Surrogate-model predictions

According to estimated r²SCAN, V_Si-mediated Cr_Si diffusion in cubic SiC in #216 (3C, q=-1) has a migration barrier of 3.91 eV.

At the ML-HSE06 level, interstitial Cr diffusion in trigonal SiO2 in #154 (α-quartz, q=+3) shows a migration barrier of 0.53 eV.

According to ML-estimated HSE06, Lu at the Hf position neighboring Mg at the Hf position in polar orthorhombic HfO2 in #29 has a binding energy (positive if they attract) (Lu_Hf(0) + Mg_Hf(+1) → Lu_Hf–Mg_Hf(+1)) of 0.91 eV.

According to ML-predicted HSE06, Sc on Ce's site next to Si on O's site in ceria (CeO2) in Fm-3m has a binding energy (positive if they attract) (Sc_Ce(-1) + Si_O(+2) → Sc_Ce–Si_O(+1)) of 1.73 eV.

At the estimated HSE06 level, a substitutional B dopant neighboring the vanadium interstitial in Ge-I shows a binding energy (positive if they attract) (between neutral defects) of 1.11 eV.

At the ML-predicted r²SCAN level, interstitial As diffusion in hexagonal Si3N4 in #176 (β-phase, q=+3) shows a migration barrier of 0.27 eV.

At the ML-HSE06 level, Sc at the B position neighboring Y at the B position in cubic BN (remark: shallow levels aren't counted) shows a transition level above valence band (+1/0) of 0.8 eV.

At the ML-predicted HSE06 level, the Cr interstitial neighboring the H interstitial in diamond cubic Si shows a binding energy (positive if they attract) (Fermi level at the conduction band's bottom) of 1.61 eV.

According to surrogate HSE06, N at the O position neighboring the Cu interstitial in monoclinic HfZrO4 in #7 (an ordered alloy) (remark: shallow levels aren't counted) has a transition level above valence band (+6/+5) of 0.77 eV.

According to ML-HSE06, Y at the Sc position neighboring the H interstitial in bixbyite Sc2O3 has a binding energy (positive if they attract) (between neutral defects) of 0.04 eV.

At the ML-predicted HSE06 level, B on Cu's site next to Cl on O's site in Cu2O in Pn-3m shows a binding energy (positive if they attract) (between neutral defects) of 0.57 eV.

According to ML-estimated HSE06, Ga on Si's site next to a vacancy of Si in ZrSiO4 in I41/amd has a binding energy (positive if they attract) (between neutral defects) of 0.77 eV.

According to estimated HSE06, a substitutional N dopant neighboring the K interstitial in cubic C in #227 (remark: shallow levels aren't counted) has a transition level above valence band (+2/+1) of 1.53 eV.

According to surrogate r²SCAN, interstitial Ag diffusion in monoclinic Al2O3 in #12 (θ-phase, q=0) has a migration barrier of 0.17 eV.

According to ML-predicted HSE06, Sc at the Zn position neighboring the N interstitial in wurtzite ZnO (remark: shallow levels aren't counted) has a transition level below conduction band (+1/0) of 1.51 eV.

At the estimated HSE06 level, Al at the Ti position neighboring Li at the Ti position in rutile (TiO2) shows a binding energy (positive if they attract) (Al_Ti(0) + Li_Ti(-1) → Al_Ti–Li_Ti(-1)) of 0.51 eV.